# Neural-network predictions for possibly hypothetical materials

Calculations on a Te-site vacancy in Ag₂Ga₂Se₃Te (space group C2, No. 5) with ML-HSE06 (remark: further charges may be stable) yield a charge-state transition level (0/-) referenced to the VBM of 0.96 eV.

Calculations on the aluminum niobium oxide AlNb₃O₆ (space group P1, No. 1) with ML-r2SCAN+rVV10 yield a predicted bandgap energy of 0.65 eV.

With ML-HSE06 on a learned potential's paths, we obtain for Se vacancy diffusion in K₃La₃Si₂GeSe₁₂ (space group P-1, No. 2) (ion charge: -2, path: the easiest) a diffusion barrier of 0.81 eV.

Calculations on Ca and In on each other's sites in Ca2YTi12In5O3 (space group Pmm2) (charge: 0) with ML-r²SCAN yield a total energy change on exchanging the positions of two nearby atoms of 1.75 eV.

With ML-HSE06+SOC, we obtain for the junction between In₀.₂₅Ga₀.₇₅Sb and GaN, pseudomorphic on Al₀.₀₆₂₅Ga₀.₉₃₇₅Sb(001) (remark: this method failed a lab check) a valence band offset E_v(In₀.₂₅Ga₀.₇₅Sb) − E_v(GaN) of 1.06 eV.

With ML-HSE06, we obtain for Na₂BaGeTe₄(001) (space group I-42m, No. 121) (from the bulk band edges) a valence band maximum below the vacuum level of 4.77 eV.

With ML-r²SCAN, we obtain for Rh2NbAl (space group P4/mmm) an enthalpy of formation of -0.83 eV per atom.

With ML-r2SCAN+D4, we obtain for a (100)-oriented surface of manganese selenide MnSe₃ (space group P2₁/m, No. 11) a γ_surf of 0.18 J m⁻².

Calculations on amorphous Si₀.₆Ta₀.₃₇Y₀.₀₃Ox with ML-r²SCAN (remark: a learned potential made the glass) yield a formation energy E_f of -2.95 eV per atom.

Calculations on In0.625Al0.375As/In0.25Al0.375Ga0.375Sb on InP(001) with ML-HSE06+SOC (remark: this method failed a lab check) yield a valence band offset E_v(In₀.₆₂₅Al₀.₃₇₅As) − E_v(In₀.₂₅Al₀.₃₇₅Ga₀.₃₇₅Sb) of -0.99 eV.

With an ML model of a dielectric-dependent hybrid+SOC, we obtain for the junction between β-Al₁.₅Ga₀.₅O₃ and β-Al₁.₂₅In₀.₂₅Ga₀.₅O₃, pseudomorphic on β-Al₀.₅Ga₁.₅O₃(001) (remark: this method failed a lab check) a valence band offset E_v(β-Al₁.₅Ga₀.₅O₃) − E_v(β-Al₁.₂₅In₀.₂₅Ga₀.₅O₃) of -0.11 eV.

Calculations on LaAu(CO3)2 (space group C2/c) with ML-r²SCAN yield a predicted bandgap energy of 3.82 eV.

With ML-r2SCAN+rVV10, we obtain for Pnma TiB(001) on Pnma SrZnO2(001) (remark: this method failed a lab check) a work of separation per unit area of 2.92 J m⁻².

Calculations on Ti₄H₈AgNO₂S (space group P2₁2₁2₁, No. 19) with ML-r2SCAN+rVV10 yield an average electron effective mass of 2.49 mₑ.

With ML-r2SCAN+rVV10 with HSE06 band edges, we obtain for cubic SrF₂(110) on top of tetragonal AlGaAs₂(100) [zincblende (110)], coincidence cell 4 a valence band offset E_v(SrF₂) − E_v(AlGaAs₂) of -6.11 eV.

With ML-HSE06, we obtain for cadmium metaborate (CdB₂O₄) (space group C2/c, No. 15) a predicted bandgap energy of 5.33 eV.